Values estimated by a neural network for real and hypothetical materials (not calculations)

- Y4ZnS3 in I4/mmm: ML-r²SCAN+rVV10 estimated band gap 0.0 eV